tetragonal Sr3BPS7 in P-4, no. 81; ML-r2SCAN+rVV10; vt 2.46 km s⁻¹
CuZnTe4 in P2/m; ML-r2SCAN+rVV10; vt 1.65 km s⁻¹